ML estimates for real and hypothetical materials (not calculations).

At the ML-r²SCAN+rVV10 level, amorphous Ge53Al47 oxide (remark: a learned potential made the glass) shows a density of 3.8 g/cm³.

At the ML-DFT-r2SCAN level, Co0.51W0.34Si0.15 glass (remark: a learned potential made the glass) shows a density of 12.9 g/cm³.

According to ML-r²SCAN+rVV10, amorphous Y0.55Si0.45O1.725 (remark: a learned potential made the glass) has a density of 4.1 g/cm³.

According to ML-r²SCAN+rVV10, amorphous P16Ge13Te71 (remark: a learned potential made the glass) has a density of 5.2 g/cm³.